Task: estimate the ML-PBEsol result for Hf1 Pd9 Pt9 Sn4 Zr1 (001) (P4/mmm).
Answer: surface formation energy 1.56 J/m²

Q: What does an ML model of the study of adsorption in HSE06+D4 (starting from r2SCAN's structures) give for Al2 Ge1 (221) (Pmma)?
A: The HSE06+D4 adsorption energy of carbon is 2.83 eV.

Q: What does ML-RPBE give for Fe2 La1 P2 (101) (I4/mmm)?
A: The RPBE adsorption energy of O is -0.90 eV.

Task: estimate the ML-r2SCAN+rVV10 result for amorphous Al56Lu33Si11 oxynitride with 40% N (remark: a learned potential made the glass).
Answer: Young modulus 151 GPa

Q: What does ML-HSE06, on the structure from r2SCAN+U give for MnMoWO4 (Pnnn)?
A: The electronic contribution to the dielectric constant is 6.34.

Q: What does ML-r2SCAN+rVV10 give for As2 Cl9 Cs2 Rb1 (P-3m1)?
A: The E_form is -1.56 eV atom⁻¹.

Q: What does ML-HSE06 give for a Si_{Ca} center in Ca1 K2 P3 Si1 Zn1 (R-3m) (remark: further charges may be stable)?
A: The (+/0) charge transition level above the VBM is 0.61 eV.

Q: What does ML-HSE06 give for Ba1 K1 O6 Pa1 Re1 (F-43m)?
A: The predicted energy band gap is 1.93 eV.

Task: estimate the ML-r2SCAN+rVV10 result for H1 I1 Rb2 Se1 (P2₁/m).
Answer: effective hole mass 3.4 mₑ

Task: estimate the ML-PBEsol result for the (118) surface of Ca2Pd4As3 (I-4m2).
Answer: work function Φ 4.08 eV

Q: What does ML-r2SCAN+rVV10 with HSE06 band edges give for tetragonal AuI(001) on top of cubic Si(110), coincidence cell 2?
A: The barrier height for holes going from AuI to Si is -0.05 eV.

Q: What does ML-r2SCAN+rVV10 with HSE06 band edges give for P2/c GdTaO4(001) on Fm-3m LaN(100) (remark: 4f levels left out)?
A: The barrier height for holes going from GdTaO₄ to LaN is -3.31 eV.

Q: What does ML-HSE06 give for As1 Li9 Nb4 O14 (001) (P2₁2₁2₁) (from the bulk band edges)?
A: The E_vac − E_VBM is 5.21 eV.

Q: What does ML-r2SCAN give for glassy Ta₁₅.₈Zr₉Nb₅.₁O₇₀.₁ (remark: a learned potential made the glass)?
A: The static relative permittivity εr is 20.5.

Q: What does ML-r2SCAN give for glassy In₁₅.₈Zn₁₃.₃Sn₁₁.₃O₅₉.₆ (remark: a learned potential made the glass)?
A: The static relative permittivity εr is 15.3.

Q: What does ML-r2SCAN give for Ga3 Pd1 Y3 (C2/m)?
A: The predicted energy band gap is 0.00 eV.

Task: estimate the ML-r2SCAN with HSE06 band edges result for a F_{O} center in 2H delafossite silver aluminate (remark: further charges may be stable).
Answer: (+/0) charge transition level above the VBM 2.70 eV

Task: estimate the ML-r2SCAN+rVV10 result for Ba2 Sn1 Te3 (Immm) (remark: without LO-TO splitting).
Answer: highest Γ-point phonon frequency 121 cm-1

Task: estimate the ML-r2SCAN result for Cu2 Hf3 Sn1 Te10 (P2₁/m).
Answer: predicted energy band gap 0.00 eV

Task: estimate the ML-r2SCAN+rVV10 with HSE06 band edges result for Pm-3m HoTl(111) on P21/c Ba2TiO4(010) (remark: this method failed a lab check; 4f levels left out).
Answer: Schottky barrier height for electrons 1.28 eV

Task: estimate the ML-r2SCAN on a learned potential's paths result for sodium vacancy hopping in Ga1 Na2 S4 Tl1 (I-4) (ion charge: 1, path: the easiest).
Answer: migration energy 0.40 eV

Q: What does ML-r2SCAN give for CsLaGe2O6 (C2/c)?
A: The ε∞ (r2SCAN) is 3.18.

Q: What does ML-r2SCAN give for the IrRu/Al₂O₃ interface, interfacial oxygen 7 nm⁻² (remark: a learned potential made the glass; this method failed a lab check)?
A: The eWF is 6.20 eV.

Task: estimate the ML-r2SCAN result for Ag1 In1 La1 Sc1 (100) (F-43m).
Answer: r2SCAN-calculated adsorption energy E_ads for NH₃ -0.97 eV

Task: estimate the ML-HSE06 result for Cs2HfTl3I5ClF3 (P-1).
Answer: predicted energy band gap 3.61 eV

Q: What does ML-r2SCAN+U and HSE06 give for Lu1 O6 P2 (C2/c)?
A: The electronic contribution to the dielectric constant is 2.66.

Q: What does ML-r2SCAN give for Ba3Ag2Sn7 (Cmmm)?
A: The free-carrier plasma frequency is 3.64 eV.

Task: estimate the ML-HSE06 on a learned potential's paths result for Ag migration by the vacancy mechanism in K2Ag2GeTe4 (Fddd) (charge: 1, path: the easiest).
Answer: migration energy 0.56 eV

Task: estimate the ML-r2SCAN+rVV10 result for amorphous Ba50Si40Pb10 oxide (remark: a learned potential made the glass).
Answer: mass density (ρ) 4.91 g/cm³

Task: estimate the ML-r2SCAN+rVV10 result for glassy Al₁₉.₉Ge₇.₇W₅.₂Si₂.₁O₆₅.₁ (remark: a learned potential made the glass).
Answer: energy of formation from the elements -2.63 eV atom⁻¹

Q: What does ML-r2SCAN give for O3 Se1 Y3 (R-3)?
A: The effective hole mass is 3.6 mₑ.

Task: estimate the ML-r2SCAN result for non-crystalline cobalt-boron-phosphorus (79 at.% Co, 18 at.% B and 3 at.% P) (remark: a learned potential made the glass).
Answer: mass density (ρ) 8.32 g/cm³